Surrogate-model predictions

We ran ML-r²SCAN+rVV10 on TiSi2(010) (Cmcm) on a cubic GeTe(110) substrate (remark: this method failed a lab check: work of separation) and found that its work of interfacial separation is 1.8 J/m2.